Estimated by a model fitted to DFT

{"formula": "polar orthorhombic HfO2", "sg": "#29", "case": "(Nb_Hf–As_Hf) defect complex", "xc": "estimated HSE06", "pairing energy (positive = bound) for neutral defects [eV]": 1.16}
{"formula": "diamond cubic Si", "sg": "Fd-3m", "case": "Pd on Si's site next to interstitial Cu", "xc": "estimated HSE06", "pairing energy (positive = bound) for Pd_Si′ + Cu_i^× -> (Pd_Si-Cu_i)′ [eV]": 1.05}
{"formula": "periclase (MgO)", "case": "(V_O–Zr_Mg) defect complex", "xc": "ML-predicted HSE06", "pairing energy (positive = bound) for EF at the CBM [eV]": 1.02}
{"formula": "hexagonal La2O3", "sg": "P-3m1", "case": "C on O's site next to Mg on La's site", "xc": "estimated HSE06", "pairing energy (positive = bound) for C_O^•••••• + Mg_La′ -> (C_O-Mg_La)^••••• [eV]": 2.19}
{"formula": "monoclinic O2Zr", "sg": "#14", "case": "(V_Zr–Al_Zr) defect complex", "xc": "ML-HSE06", "pairing energy (positive = bound) for Al_Zr′ + V_Zr^× -> (Al_Zr-V_Zr)′ [eV]": 0.79}
{"formula": "4H-CSi", "sg": "#186", "case": "(S_C–Pt_C) defect complex", "xc": "ML-predicted HSE06", "pairing energy (positive = bound) for Pt_C′ + S_C^• -> (Pt_C-S_C)^× [eV]": 1.54}
{"formula": "β-Ga2O3", "sg": "C2/m", "case": "As on Ga's site next to Ti on Ga's site", "xc": "ML-HSE06", "pairing energy (positive = bound) for As_Ga^× + Ti_Ga^• -> (As_Ga-Ti_Ga)^• [eV]": 0.17}
{"formula": "cubic AsGa", "case": "(Si_As–In_Ga) defect complex", "xc": "ML-predicted HSE06", "pairing energy (positive = bound) for EF at the CBM [eV]": -0.04}
{"formula": "2H-AlN", "case": "(Co_i–Sc_Al) defect complex", "xc": "ML-estimated HSE06", "pairing energy (positive = bound) for Sc_Al^× + Co_i^× -> (Sc_Al-Co_i)^× [eV]": 0.52}
{"formula": "diamond-cubic Ge", "sg": "Fd-3m", "case": "C on Ge's site next to interstitial N", "xc": "ML-HSE06", "pairing energy (positive = bound) for C_Ge^× + N_i^× -> (C_Ge-N_i)^× [eV]": 0.98}
{"formula": "wurtzite BeO", "sg": "#186", "case": "(Na_Be–Li_Be) defect complex", "xc": "ML-predicted HSE06", "pairing energy (positive = bound) for Li_Be^× + Na_Be^• -> (Li_Be-Na_Be)^• [eV]": 0.81}
{"formula": "α-Al2O3", "sg": "R-3c", "case": "K on Al's site next to interstitial H", "xc": "ML-HSE06", "pairing energy (positive = bound) for K_Al′′ + H_i^• -> (K_Al-H_i)′ [eV]": 1.74}
{"formula": "α-SnO", "sg": "P4/nmm", "case": "interstitial H next to interstitial Li", "xc": "ML-estimated HSE06", "pairing energy (positive = bound) for EF at midgap [eV]": -0.03}
{"formula": "wurtzite GaN", "sg": "P63mc", "case": "Sn on Ga's site next to interstitial Na", "xc": "surrogate HSE06", "pairing energy (positive = bound) for Sn_Ga^• + Na_i^• + 2 e⁻ -> (Sn_Ga-Na_i)^× [eV]": -0.21}
{"formula": "HfO4Zr", "sg": "#7", "case": "(S_O–Ga_Zr) defect complex, compositionally ordered alloy", "xc": "surrogate HSE06", "pairing energy (positive = bound) for Ga_Zr′′′ + S_O^× -> (Ga_Zr-S_O)′′′ [eV]": 0.96}
{"formula": "zincblende InP", "sg": "#216", "case": "(V_P–Ti_In) defect complex", "xc": "ML-HSE06", "pairing energy (positive = bound) for Ti_In^× + V_P^• -> (Ti_In-V_P)^• [eV]": 0.38}